Estimates, from a fitted model

For each compound: ML-estimated energy gap [electronvolts]; ML-estimated highest phonon frequency [cm⁻¹]
BaMgNbFeO$_6$: 2.1 810
CdH4N2O8: 4.4 3100
Rh2WSe6: 0.72 290
Rb2As3Se6 (P21/c): 1.7 270
BaCu$_{1.92}$K$_{0.08}$SiSe$_4$: 2.6 430
Tl$_2$Sn$_3$(SbSe$_5$)$_2$: 1.1 230
Bi$_{0.94}$Ho$_{0.06}$P$_3$Pb$_3$O$_{12}$: 3.8 1100
SNCSeF$_5$: 4.1 1900
Sr2Mg0.95Ca0.05Si2O7: 7.1 1000
Eu$_2$AsS$_5$: 1.7 390
Sr$_4$F$_6$O: 8.5 400
EuAl2Se4: 2.8 390
PtSb$_{1.96}$La$_{0.04}$: 0.17 200
ZnInAlS$_4$: 3.5 440
PdBr$_4$: 1.1 280
Ta$_2$In$_3$As$_3$O$_{17}$: 3.9 960